Machine-learning estimates (not first-principles results)

We ran ML-r2SCAN meta-GGA on Ir₆Ga₂InTi₃Ho₃ (Cmmm) and found that its free-carrier plasma frequency is 2.6 eV.

When VTaLaSrO₆ (Pc) is calculated with ML-r²SCAN+U, the formation enthalpy is -3.3 eV atom⁻¹.

When ZnPd₅Sc₄ (P4/mmm) is calculated with ML-r2SCAN meta-GGA, the formation enthalpy is -0.9 eV atom⁻¹.

We ran ML-HSE06 hybrid DFT on ordered RbNaLiSb₀.₅As₀.₅ (Pc) and found that its optical permittivity ε_opt is 5.9.